## amorphous Ca46La37O17 oxynitride with 50% N
ML-r2SCAN with HSE06's shift results
remark: a learned potential made the glass; this method failed a lab check
estimated Tauc gap: 2.75 eV

## amorphous Si52Al48 oxynitride with 32% N
ML-r2SCAN with HSE06's shift results
remark: a learned potential made the glass; this method failed a lab check
estimated Tauc gap: 5.38 eV

## amorphous Si39Ti32Zr29 oxide
ML-r2SCAN with HSE06's shift results
remark: a learned potential made the glass; this method failed a lab check
estimated Tauc gap: 4.48 eV

## a-Ge20In17Sb12Se51
ML-r2SCAN with HSE06's shift results
remark: a learned potential made the glass; this method failed a lab check
estimated Tauc gap: 0.77 eV

## a-N16Ga15Te69
ML-r2SCAN with HSE06's shift results
remark: a learned potential made the glass; this method failed a lab check
estimated Tauc gap: 0.74 eV

## a-La31Se69
ML-r2SCAN with HSE06's shift results
remark: a learned potential made the glass; this method failed a lab check
estimated Tauc gap: 2.15 eV

## a-In8Se92
ML-r2SCAN with HSE06's shift results
remark: a learned potential made the glass; this method failed a lab check
estimated Tauc gap: 1.32 eV

## a-Si0.88W0.12O0.91N0.807
ML-r2SCAN with HSE06's shift results
remark: a learned potential made the glass; this method failed a lab check
estimated Tauc gap: 3.77 eV

## a-Si29As22Te49
ML-r2SCAN with HSE06's shift results
remark: a learned potential made the glass; this method failed a lab check
estimated Tauc gap: 1.05 eV

## a-Sn6S37Te57
ML-r2SCAN with HSE06's shift results
remark: a learned potential made the glass; this method failed a lab check
estimated Tauc gap: 0.59 eV

## amorphous Al57Zn43 oxide
ML-r2SCAN with HSE06's shift results
remark: a learned potential made the glass; this method failed a lab check
estimated Tauc gap: 3.75 eV

## amorphous N94Zr6 oxynitride with 59% N
ML-r2SCAN with HSE06's shift results
remark: a learned potential made the glass; this method failed a lab check
estimated Tauc gap: 4.03 eV

## amorphous 81.7GeO2-18.3Al2O3 (mol%)
ML-r2SCAN with HSE06's shift results
remark: a learned potential made the glass; this method failed a lab check
estimated Tauc gap: 4.53 eV

## amorphous 53.7Ta2O5-31.5Al2O3-14.8TeO2 (mol%)
ML-r2SCAN with HSE06's shift results
remark: a learned potential made the glass; this method failed a lab check
estimated Tauc gap: 4.66 eV

## amorphous 76SiO2-11.7Al2O3-12.3ZnO (mol%)
ML-r2SCAN with HSE06's shift results
remark: a learned potential made the glass; this method failed a lab check
estimated Tauc gap: 5.63 eV

## a-As47Ge18Te35
ML-r2SCAN with HSE06's shift results
remark: a learned potential made the glass; this method failed a lab check
estimated Tauc gap: 0.67 eV

## amorphous 72.6ZrO2-27.4P2O5 (mol%)
ML-r2SCAN with HSE06's shift results
remark: a learned potential made the glass; this method failed a lab check
estimated Tauc gap: 5.51 eV

## amorphous 77HfO2-19SiO2-4BaO (mol%)
ML-r2SCAN with HSE06's shift results
remark: a learned potential made the glass; this method failed a lab check
estimated Tauc gap: 5.67 eV

## amorphous 65TiO2-35GeO2 (mol%)
ML-r2SCAN with HSE06's shift results
remark: a learned potential made the glass; this method failed a lab check
estimated Tauc gap: 4.25 eV

## a-Ge4In67Se29
ML-r2SCAN with HSE06's shift results
remark: a learned potential made the glass; this method failed a lab check
estimated Tauc gap: 0.42 eV

## amorphous 76.7HfO2-11.1Al2O3-12.2ZrO2 (mol%)
ML-r2SCAN with HSE06's shift results
remark: a learned potential made the glass; this method failed a lab check
estimated Tauc gap: 5.45 eV

## amorphous 83.5Na2O-16.5SrO (mol%)
ML-r2SCAN with HSE06's shift results
remark: a learned potential made the glass; this method failed a lab check
estimated Tauc gap: 2.82 eV

## amorphous 37Y2O3-63ZrO2 (mol%)
ML-r2SCAN with HSE06's shift results
remark: a learned potential made the glass; this method failed a lab check
estimated Tauc gap: 5.25 eV

## amorphous 47.7Al2O3-35.8B2O3-16.5TiO2 (mol%)
ML-r2SCAN with HSE06's shift results
remark: a learned potential made the glass; this method failed a lab check
estimated Tauc gap: 4.30 eV